Estimates, from a fitted model

# ML-estimated electronic dielectric constant; ML-estimated bulk modulus [GPa]
Ga1 In1 S6 Zn3 5.6, 64
Mg2Ga2FeSiS8 5.00, 52
BaAg2Ge0.4Si0.6O3Se 4.71, 63
Ba1 Be2 Sb2 (space group P-3m1, #164) 11.2, 51
aluminum monoselenide (AlSe) (space group R3m, #160) 6.2, 31
KAlS2 3.63, 27
Co1 Cr6 Mg3 Se13 8.3, 70
CeCo4P12 21.5, 150
bromine monochloride (BrCl) 4.34, 7.5
Ga1 Mo2 O8 Rb1 3.18, 28
ScOF0.5Cl0.5 3.32, 74
Fe2S3O8 3.07, 40
Ba1 Ga1 O4 Pr1 3.96, 110
Mn7 O12 Sb1 5.7, 160
K3 Nb3 O17 Pb4 Pt2 5.4, 80
Al0.072B0.048Ga0.38In0.5P 9.2, 80
Cs3 P1 6.6, 14
Ni3 O12 Sr1 Ti4 (space group Im-3, #204) 5.7, 200
Al4 Dy1 O9 Y1 3.29, 190
Al1 Ho7 Se12 7.1, 68
Ag1 O2 Pr1 4.41, 100
Cu1 Na2 O2 3.56, 64
K4 O4 Ti1 2.70, 39
B4 Ge1 S7 6.3, 41
Ba1 Ga2 S6 Sn1 5.2, 38
As2 Mg1 8.7, 41
BaAu0.02O0.98 3.88, 74
Ni2As2PbO6 4.39, 70
Ir1 O3 Sn1 6.6, 210
Rb2Mn3Re2Mo4O24 3.68, 37
Tl2Zn3S4 6.5, 40